## Cs2LiCo(CN)6(010) (No. 4)
ML-r2SCAN results
ionization potential (IP): 7.5 eV